Machine-learning estimates, not calculations

With estimated r2SCAN+rVV10, we obtain for RbTmS2 (10-14) (R-3m)/GeO2 (100) (P42/mnm) a work of separation of 0.66 J/m². With estimated r2SCAN+rVV10, we obtain for ThO2 (110) (Fm-3m)/CdF2 (110) (Fm-3m) a work of separation of 2.23 J/m². With estimated r2SCAN+rVV10, we obtain for Fm-3m Ni(100) on F-43m BeS(110) (remark: this method failed a lab check: work of separation) a work of separation of 1.72 J/m². With estimated r2SCAN+rVV10, we obtain for Ta (100) (Im-3m)/SrBi2O4 (100) (C2/m) (remark: this method failed a lab check: work of separation) a work of separation of 2.07 J/m². Calculations on the Ce (001)/Ni2B (112) (CuAl2 type) interface with estimated r2SCAN+rVV10 (remark: this method has passed no lab check, and failed one on pairs that react) yield a work of separation of 3.91 J/m². With estimated r2SCAN+rVV10, we obtain for BaAg5 (10-10) (P6/mmm)/BaMg2P2 (0001) (P-3m1) (remark: this method failed a lab check: work of separation) a work of separation of 1.16 J/m². With estimated r2SCAN+rVV10, we obtain for Ti5Si3 (10-11) (P63/mcm)/ZnF2 (110) (P42/mnm) (remark: this method failed a lab check: work of separation) a work of separation of 2.44 J/m². Calculations on Ge (111) (Fd-3m)/MgV2O6 (10-1) (C2/m) with estimated r2SCAN+rVV10 yield a work of separation of 0.83 J/m². Calculations on Nb (100) (Im-3m)/MgPd (110) (Pm-3m) with estimated r2SCAN+rVV10 yield a work of separation of 2.94 J/m². Calculations on TlInSe2 (110) (I4/mcm)/Sm2O2Se (01-11) (P-3m1) with estimated r2SCAN+rVV10 yield a work of separation of 0.47 J/m². With estimated r2SCAN+rVV10, we obtain for Fm-3m Al(100) on Fd-3m TiW(110) [bcc (110)] a work of separation of 3.9 J/m². Calculations on Sr2In2O5 (100) (Ima2)/RbH (110) (Fm-3m) with estimated r2SCAN+rVV10 yield a work of separation of 1.69 J/m².